Values estimated by a neural network for real and hypothetical materials:

Calculations on a neutral vacancy on the Nd sublattice (VNd) in K2Nd2IrO7 (R-3c, no. 167) (in the neodymium-rich limit) with ML-r2SCAN (remark: 4f moments left out) yield a total magnetic moment change ΔM of 1.02 μ_B.

With ML-r²SCAN+U+rVV10, we obtain for a neutral V vacancy in SrV3O8 (C2/m) (V-rich) a total magnetic moment change ΔM of -3.71 μ_B.

With ML-r2SCAN, we obtain for a neutral vacancy on the Os sublattice (VOs) in ZrOsGe (P-62m, no. 189) (in the osmium-rich limit) a total magnetic moment change ΔM of 0.01 μ_B.

With ML-r2SCAN, we obtain for a neutral vacancy on the Gd sublattice (VGd) in GdBO3 (gadolinium borate) (Pnma, no. 62) (in the gadolinium-rich limit) a total magnetic moment change ΔM of 4.77 μ_B.

With ML-r2SCAN, we obtain for a neutral vacancy on the Pd sublattice (VPd) in PdCo3Se6 (P-31c, no. 163) (in the palladium-rich limit) a total magnetic moment change ΔM of 0.00 μ_B.

With ML-r2SCAN, we obtain for a neutral vacancy on the C sublattice (VC) in KY(CN2)2 (Pbcn, no. 60) (in the carbon-rich limit) a total magnetic moment change ΔM of 1.25 μ_B.

With ML-r2SCAN, we obtain for a neutral vacancy on the N sublattice (VN) in BaSi7N10 (Pc, no. 7) (in the nitrogen-rich limit) a total magnetic moment change ΔM of 1.01 μ_B.

Calculations on a neutral vacancy on the Y sublattice (VY) in Y2(PO4)(P2O7) (C2/c, no. 15) (in the yttrium-rich limit) with ML-r²SCAN+U yield a total magnetic moment change ΔM of -1.02 μ_B.